Learned estimates of DFT results:

Compound  Method  Predicted Eg(second layer) [eV]
In₀.₅Al₀.₃₁₂₅Ga₀.₁₈₇₅As–In₀.₀₆₂₅Al₀.₁₈₇₅Ga₀.₇₅As heterointerface, pseudomorphic on GaAs(001)  ML-HSE06 + SOC  1.45
In0.75Ga0.25P/AlAs0.5Sb0.5 on InP(001)  ML-HSE06 + SOC  1.56